Learned estimates of DFT results (not first-principles results):

Calculations on the Cu7Ni5Te3Pd(101) surface in Pnma with ML-r²SCAN+rVV10 yield a work function of 4.57 eV.

Calculations on the In5Ge5Te7Se7(2-1-12) surface in P-31m with ML-DFT (r2SCAN) yield a work function of 4.97 eV.